A fitted model's guesses

Compound & Space group & Case & Theory & Remark & Result \\
\hline
LiSr2Ge3 & Fddd & (111) surface & ML-r2SCAN & - & work function 2.88 eV \\
monolayer MoSe$_{2}$/La$_{0.5}$Si$_{0.5}$O$_{1.07}$N$_{0.46}$ interface & - & - & ML-r2SCAN with hybrid band edges & a learned potential made the glass; this method failed a lab check & electron barrier 2.59 eV \\
C$_{9}$H$_{6}$N$_{12}$Se$_{4}$Ga$_{4}$ & R3m & - & ML-r2SCAN+rVV10 & - & hole mass 5.8 m_e \\
TaNb$_{3}$Cr$_{20}$(331) slab & Cmmm & - & ML-r2SCAN & - & work function 4.09 eV \\
Na$_{4}$ZnAs$_{2}$ & R$\bar{3}$m & native sodium interstitial (Na$_{\mathrm{i}}$), at the defect's most favorable μ limit & ML-r2SCAN+rVV10 with HSE06 band edges & further charges may be stable & formation energy with Fermi level in mid gap -0.22 eV \\
Hf(0001) on TiSi2(001) (C54 structure) & - & - & ML-r2SCAN+rVV10 & this method failed a lab check & work of separation 4.08 J/m² \\
Sr$_{2}$AlH$_{7}$ & C2/c & T/K = 300 & ML-r2SCAN & - & isotopically pure lattice thermal conductivity 3.7 W/(m K) \\
Cd2TiSn2O8 & C2/m & - & ML-r2SCANh & - & predicted band gap 3.33 eV \\
Ba$_{2}$AgTe$_{4}$ & P$\bar{4}$m2 & - & ML-PBEsol with spin–orbit coupling & - & phonon-limited resistivity at 300 K 35.9 μΩ cm \\
I4/mmm Na2HgO2(001) on P21/m Bi2In4S9(100) & - & - & ML-r2SCAN+rVV10 with HSE06 band edges & - & valence offset (film less substrate) 1.58 eV \\
CsAg$_{4}$S$_{3}$ & P4/mmm & - & ML-r2SCAN & - & phonon-limited resistivity at 300 K 88 μΩ cm \\
TiN(100) (Fm$\bar{3}$m)/LaOF(100) (P4/nmm) & - & - & ML-r2SCAN+rVV10 & this method failed a lab check & work of separation 0.88 J/m² \\